Machine-learning estimates, not calculations

When Im-3m Cs(110) on P-3m1 MgCl2(0001) is calculated with surrogate r2SCAN+rVV10 (remark: this method failed a lab check: work of separation), the work of separation is 0.3 J/m².

We ran surrogate r2SCAN+rVV10 on P42/mnm TaO2(100) on R-3c Al6Ge5(10-11) (remark: this method failed a lab check: work of separation) and found that its work of separation is 1.34 J/m².

When Fm-3m TbAs(100) on C2/m Al2O3(100) is calculated with surrogate r2SCAN+rVV10 (remark: this method failed a lab check: work of separation), the work of separation is 0.48 J/m².

We ran surrogate r2SCAN+rVV10 on TiN(001) on Ti2N(111) (anti-rutile structure) (remark: this method has passed no lab check, and failed one on pairs that react) and found that its work of separation is 2.48 J/m².

When Cmcm YGe3(001) on Im-3m Na(110) is calculated with surrogate r2SCAN+rVV10, the work of separation is 1.13 J/m².

When Fm-3m Pb(111) on Pmc21 AlGaN2(010) [wurtzite (10-10)] is calculated with surrogate r2SCAN+rVV10 (remark: this method failed a lab check: work of separation), the work of separation is 1.2 J/m².

We ran surrogate r2SCAN+rVV10 on P63/mmc Hf(0001) on Pnma Ir2Si(010) and found that its work of separation is 5.51 J/m².

We ran surrogate r2SCAN+rVV10 on rock-salt GdSb(100) on a L12 HfIr3(100) substrate and found that its work of separation is 3.49 J/m².

We ran surrogate r2SCAN+rVV10 on L12 ThRh3(110) on a tetragonal FePt(101) substrate and found that its work of separation is 3.67 J/m².

When the interface between Ti(0001) and B-terminated aluminium diboride-type ZrB2(0001) is calculated with surrogate r2SCAN+rVV10 (remark: this method has passed no lab check, and failed one on pairs that react), the work of separation is 7.07 J/m².

We ran surrogate r2SCAN+rVV10 on P-6m2 WC(11-20) on Fm-3m Ag(100) and found that its work of separation is 2.72 J/m².

When hexagonal Ti2AlC(0001) on a trigonal CaMg2N2(0001) substrate is calculated with surrogate r2SCAN+rVV10 (remark: this method failed a lab check: work of separation), the work of separation is 1.32 J/m².

When P63mc MoN(10-11) on Pm-3m ZrRh3(110) is calculated with surrogate r2SCAN+rVV10, the work of separation is 3.77 J/m².

We ran surrogate r2SCAN+rVV10 on hexagonal InN(11-20) on an orthorhombic AlInN2(010) [wurtzite (10-10)] substrate and found that its work of separation is 1.6 J/m².

We ran surrogate r2SCAN+rVV10 on hcp Tl(0001) on an orthorhombic K2PtS2(001) substrate (remark: this method failed a lab check: work of separation) and found that its work of separation is 0.43 J/m².

We ran surrogate r2SCAN+rVV10 on CsCl-type YbIn(100) on a tetragonal Pd4S(001) substrate and found that its work of separation is 3.94 J/m².

We ran surrogate r2SCAN+rVV10 on I4/mmm BaO2(110) on I-42d AgAlSe2(110) and found that its work of separation is 0.46 J/m².

We ran surrogate r2SCAN+rVV10 on tetragonal CoSn2(101) on a WC-type MoP(10-11) substrate and found that its work of separation is 2.71 J/m².

When cubic TiN(100) on a δ-UO3(100) substrate is calculated with surrogate r2SCAN+rVV10 (remark: this method failed a lab check: work of separation), the work of separation is 1.23 J/m².

We ran surrogate r2SCAN+rVV10 on Fm-3m PbF2(111) on P2/c ScNbO4(010) and found that its work of separation is 0.92 J/m².

When tetragonal CuAl2(110) on a hexagonal Ta3AlC2(0001) substrate is calculated with surrogate r2SCAN+rVV10, the work of separation is 3.99 J/m².

When trigonal Ta2C(01-11) on a chalcopyrite CuAlTe2(103) substrate is calculated with surrogate r2SCAN+rVV10 (remark: this method failed a lab check: work of separation), the work of separation is 2.05 J/m².

When the interface between Cu3Au(111) and WSi-terminated W5Si3-type W5Si3(110) is calculated with surrogate r2SCAN+rVV10 (remark: this method has passed no lab check, and failed one on pairs that react), the work of separation is 3.69 J/m².

When Fm-3m Rb2O(111) on Fddd RuAl2(001) is calculated with surrogate r2SCAN+rVV10, the work of separation is 0.54 J/m².

When orthorhombic YSi(010) on a cubic TaN(100) substrate is calculated with surrogate r2SCAN+rVV10, the work of separation is 1.65 J/m².

When cubic YZn(110) on a tetragonal NbTe4(100) substrate is calculated with surrogate r2SCAN+rVV10, the work of separation is 1.79 J/m².

We ran surrogate r2SCAN+rVV10 on cubic RuAl(100) on a rhombohedral CrI3(0001) substrate (remark: this method failed a lab check: work of separation) and found that its work of separation is 1.72 J/m².

We ran surrogate r2SCAN+rVV10 on hexagonal WC(10-10) on a tetragonal PbClF(001) substrate (remark: this method failed a lab check: work of separation) and found that its work of separation is 0.31 J/m².

We ran surrogate r2SCAN+rVV10 on rock-salt HgPo(100) on an orthorhombic TiGe2(010) substrate and found that its work of separation is 1.18 J/m².

We ran surrogate r2SCAN+rVV10 on tetragonal CoPt(001) on a β-ZrMo2O8(20-1) substrate (remark: this method failed a lab check: work of separation) and found that its work of separation is 1.96 J/m².

When cubic PbTiO3(100) on a PbFCl-type LaSF(001) substrate is calculated with surrogate r2SCAN+rVV10, the work of separation is 1.15 J/m².

We ran surrogate r2SCAN+rVV10 on I41/amd YSi2(001) on I4/mcm SrS2(100) (remark: this method failed a lab check: work of separation) and found that its work of separation is 1.12 J/m².